Note: every value here is a machine-learned estimate of the named method's result; none was calculated or measured. Some random noise has been added.

The surrogate HSE06 functional places the binding energy (separated minus paired, all defects neutral) for the first-neighbour pair formed by substitutional Na on the Zn site and an extra Ti atom between lattice sites in ZnTe (F-43m) at 2.9 eV.
In the case of zircon, ZrSiO4 with a single P atom replacing O sitting right next to Br at a site normally held by O, the binding energy (energy released when two neutral defects form a neutral pair) from surrogate HSE06 is about 3.20 eV.
For a single Zn atom replacing Zr immediately neighbouring the Ag interstitial in monoclinic ZrO2, the pair binding strength (energy by which the neutral pair lies below its separate neutral constituents) at the surrogate HSE06 level of theory is 4.7 eV.
For reference, the surrogate HSE06 neutral-pair binding energy (positive when the pair is more stable than its separate neutral parts) for the 1NN complex of one Mn atom in an interstitial position with an extra Fe atom between lattice sites in crystalline InGaZnO4, with Ga and Zn ordered in rows is about 1.38 eV.
For the Si-on-N substitution and one Fe atom in place of a host B atom side by side in BN (P63/mmc), the binding energy (energy released when two neutral defects form a neutral pair) expected from surrogate HSE06 is 2.9 eV.
With surrogate HSE06, the association energy (energy released on pairing, with all species neutral) for one Sc atom in an interstitial position paired with Ga on the Zn sublattice at nearest-neighbour distance in zinc-blende ZnS is about 1.20 eV.
The table lists the surrogate HSE06 binding energy (energy released when two neutral defects form a neutral pair) for Au occupying one W site with a vacancy left by a missing W atom as its nearest neighbour in monolayer WS2 as 1.08 eV.
Note that the surrogate HSE06 binding energy (cost of moving the two defects far apart, all species neutral) for MgO (Fm-3m) with a single Au interstitial sitting right next to the Ti_Mg substitutional defect is about 4.2 eV.
